Machine-learning estimates, not calculations

estimated r2SCAN+rVV10 gives Pnma NiGe(101) on R3m Sb2TeSe2(0001) (remark: this method failed a lab check: work of separation) an interfacial work of separation of 1 J m⁻².
estimated r2SCAN+rVV10 gives LaRh2(111)/CaHBr(001) (remark: this method failed a lab check: work of separation) an interfacial work of separation of 0.5 J m⁻².
estimated r2SCAN+rVV10 predicts that a film of Mg(0001) on NbO(110) (remark: this method has passed no lab check, and failed one on pairs that react) has an interfacial work of separation of 2 J m⁻².
estimated r2SCAN+rVV10 predicts that Ta2C(10-10)/TiAl3(101) has an interfacial work of separation of 5.4 J m⁻².
estimated r2SCAN+rVV10 gives P4/mmm NbIr(101) on P3121 GaPO4(10-10) (remark: this method failed a lab check: work of separation) an interfacial work of separation of 1.4 J m⁻².
estimated r2SCAN+rVV10 gives Ti(10-11)/Bi2Te3(0001) (remark: this method failed a lab check: work of separation) an interfacial work of separation of 2.3 J m⁻².
estimated r2SCAN+rVV10 predicts that a film of Sn(100) on corundum-type In2O3(01−12) (remark: this method failed a lab check: a work of adhesion's change between two substrates) has an interfacial work of separation of 1.2 J m⁻².
estimated r2SCAN+rVV10 gives YbSi2(10-11)/CdBr2(0001) (remark: this method failed a lab check: work of separation) an interfacial work of separation of 0.3 J m⁻².
estimated r2SCAN+rVV10 predicts that AgMg(110) on Sr-ended SrVO3(001) (cubic perovskite structure) (remark: this method has passed no lab check, and failed one on pairs that react) has an interfacial work of separation of 1 J m⁻².
estimated r2SCAN+rVV10 gives V2GaC(0001)/SiO2(100) [I-42d] (remark: this method failed a lab check: work of separation) an interfacial work of separation of 3 J m⁻².
estimated r2SCAN+rVV10 gives MgSiAs2(110)/Ca3VN3(001) an interfacial work of separation of 1.6 J m⁻².
estimated r2SCAN+rVV10 gives P-6m2 MoP(10-11) on Fm-3m PbSe(110) (remark: this method failed a lab check: work of separation) an interfacial work of separation of 1.6 J m⁻².